At the ML-r²SCAN, quasi-harmonic to first order level, Sc6VPSe4 in No. 71 shows an average linear CTE at room temperature (r2SCAN) of 11.7 ×10⁻⁶ K⁻¹.
According to ML-r²SCAN, quasi-harmonic to first order, Ga6Fe5Sb4Ir15 in No. 129 has an average linear CTE at room temperature (r2SCAN) of 8.9 ×10⁻⁶ K⁻¹.
At the ML-r²SCAN level, Zr2O4(CO2) in No. 166 shows an αV/3 at room temperature of 6.3 ×10⁻⁶ K⁻¹.
At the ML-r²SCAN, quasi-harmonic to first order level, HgCdS2 in I-42d shows an average linear CTE at room temperature (r2SCAN) of 3.9 ×10⁻⁶ K⁻¹.
At the ML-r²SCAN, quasi-harmonic to first order level, Sc5B4N2H2 in No. 166 shows an average linear CTE at room temperature (r2SCAN) of 7.7 ×10⁻⁶ K⁻¹.
At the ML-r²SCAN level, InGa3S6 in No. 2 shows an αV/3 at room temperature of 11.2 ×10⁻⁶ K⁻¹.
According to ML-r²SCAN, TaMo3 in No. 71 has an αV/3 at room temperature of 5.2 ×10⁻⁶ K⁻¹.
According to ML-r²SCAN, quasi-harmonic to first order, Sc9Ge3N5 in No. 189 has an average linear CTE at room temperature (r2SCAN) of 9.2 ×10⁻⁶ K⁻¹.
According to ML-r²SCAN, Ra2Ta5O9 in No. 36 has an αV/3 at room temperature of 6.2 ×10⁻⁶ K⁻¹.
According to ML-r²SCAN, quasi-harmonic to first order, FeGa2O4 in P42/n has an average linear CTE at room temperature (r2SCAN) of 5.6 ×10⁻⁶ K⁻¹.
According to ML-r²SCAN, Mg8Pd2Bi in C2/m has an αV/3 at room temperature of 18.7 ×10⁻⁶ K⁻¹.
At the ML-r²SCAN+U level, SrCaNi4O8 in P1 shows an αV/3 at room temperature of 8.6 ×10⁻⁶ K⁻¹.
According to ML-r²SCAN+rVV10, quasi-harmonic to first order, NaSbO2(OH)2 in C2/c has an average linear CTE at room temperature (r2SCAN) of 16.9 ×10⁻⁶ K⁻¹.
According to ML-r²SCAN, quasi-harmonic to first order, ZnAl2S4 in No. 63 has an average linear CTE at room temperature (r2SCAN) of 7.8 ×10⁻⁶ K⁻¹.
At the ML-r²SCAN level, Ti5RhIr6 in No. 71 shows an αV/3 at room temperature of 7.7 ×10⁻⁶ K⁻¹.
At the ML-r²SCAN, quasi-harmonic to first order level, AlMo4N5 in No. 139 shows an average linear CTE at room temperature (r2SCAN) of 6.5 ×10⁻⁶ K⁻¹.
At the ML-r²SCAN level, Zn6Cr5Pt3Au in P-3m1 shows an αV/3 at room temperature of 14.1 ×10⁻⁶ K⁻¹.
At the ML-r²SCAN+rVV10 level, Zr7CoTe4As3 in No. 162 shows an αV/3 at room temperature of 9.9 ×10⁻⁶ K⁻¹.
At the ML-r²SCAN, quasi-harmonic to first order level, Ti10O9 in C2/m shows an average linear CTE at room temperature (r2SCAN) of 7.7 ×10⁻⁶ K⁻¹.
According to ML-r²SCAN, Cu2Mg7S8 in No. 164 has an αV/3 at room temperature of 16.1 ×10⁻⁶ K⁻¹.
At the ML-r²SCAN level, Ni4Ge3Si in No. 11 shows an αV/3 at room temperature of 11.4 ×10⁻⁶ K⁻¹.
According to ML-r²SCAN, quasi-harmonic to first order, MnCoIr in P3m1 has an average linear CTE at room temperature (r2SCAN) of 10.3 ×10⁻⁶ K⁻¹.
According to ML-r²SCAN+rVV10, quasi-harmonic to first order, Ag2Sc3AsO4 in No. 166 has an average linear CTE at room temperature (r2SCAN) of 8.9 ×10⁻⁶ K⁻¹.
At the ML-r²SCAN+rVV10, quasi-harmonic to first order level, Zr3Ag4Ru2 in No. 66 shows an average linear CTE at room temperature (r2SCAN) of 10.8 ×10⁻⁶ K⁻¹.
According to ML-r²SCAN, quasi-harmonic to first order, Pt3Cu13 in No. 38 has an average linear CTE at room temperature (r2SCAN) of 13.1 ×10⁻⁶ K⁻¹.
At the ML-r²SCAN, quasi-harmonic to first order level, K3CoRh2Se6 in C2/m shows an average linear CTE at room temperature (r2SCAN) of 14.3 ×10⁻⁶ K⁻¹.
At the ML-r²SCAN level, BaGd2O4 in No. 47 shows an αV/3 at room temperature of 10.2 ×10⁻⁶ K⁻¹.
According to ML-r²SCAN, LaYSb in No. 1 has an αV/3 at room temperature of 10.8 ×10⁻⁶ K⁻¹.
According to ML-r²SCAN+rVV10, quasi-harmonic to first order, CuHgBeGaTe4 in No. 33 has an average linear CTE at room temperature (r2SCAN) of 9.2 ×10⁻⁶ K⁻¹.
According to ML-r²SCAN, quasi-harmonic to first order, Sm2Ga2Sn3 in No. 12 has an average linear CTE at room temperature (r2SCAN) of 14.2 ×10⁻⁶ K⁻¹.
According to ML-r²SCAN, quasi-harmonic to first order, MnFe3GeIr3Rh12 in P1 has an average linear CTE at room temperature (r2SCAN) of 9.0 ×10⁻⁶ K⁻¹.
According to ML-r²SCAN, quasi-harmonic to first order, YRuOsSi2 in No. 119 has an average linear CTE at room temperature (r2SCAN) of 6.7 ×10⁻⁶ K⁻¹.